Estimates, from a fitted model

For each compound: ML-estimated E_g [eV]; ML-estimated thermal conductivity [W/(cm K)]; ML-estimated bulk modulus K [gigapascals]; ML-estimated polycrystalline Young's modulus [GPa]
ZnCe₂Te₄: 1.25 0.0099 39.4 50
Mg₀.₈Ba₀.₂Te: 2.77 0.0160 34.3 39.8
YMoN₃: 1.75 0.077 95 143
Bi₄Pb₇S₁₃ (C2/m, No. 12): 0.72 0.0069 42.0 55
Tl₃.₉₇Au₀.₀₃CdCl₆: 3.55 0.00364 20.2 22.8
IrS3O5: 2.54 0.070 39.3 60
Fe0.24Mn0.08Ti2S4: 0.35 0.0192 65 88
Sb₀.₃Sc₀.₇CuCa₀.₀₅O₂: 3.09 0.0221 122 111
Cs₀.₈Rb₀.₂Cd₄In₅Se₁₂: 1.73 0.0096 26.7 34.8
Zn₄SeTe₃: 2.16 0.058 55 66
C₀.₈₅N₀.₁₅: 2.74 0.69 88 182
Na₀.₉₉Tl₀.₀₁SbTe₂: 0.53 0.0065 25.0 33.1
Fe3Mo4O15: 1.90 0.0256 69 78
Cd₀.₈₉Cu₀.₁₁BiS₂Br: 1.76 0.0063 38.4 44.9
I2CoO3Sb2: 2.58 0.0152 27.0 35.9
Dy₃CoCuSe₇: 0.96 0.0100 63 77